Formula & Theory & Remark & Result \\
\hline
GaAs$_{1-x}$Sb$_x$ (x = 0.8125)/In$_{0.125}$Al$_{0.625}$Ga$_{0.25}$As$_{0.1875}$Sb$_{0.8125}$ heterostructure, pseudomorphic on In$_{0.5}$Al$_{0.5}$Sb(001) & ML-HSE06 with spin–orbit coupling & this method failed a lab check & valence band offset (GaAs$_{0.1875}$Sb$_{0.8125}$ relative to In$_{0.125}$Al$_{0.625}$Ga$_{0.25}$As$_{0.1875}$Sb$_{0.8125}$) 0.32 eV \\
Ni host with Hg solute at T = 550 K & ML-r²SCAN & - & Gibbs free energy of grain boundary segregation -0.81 eV \\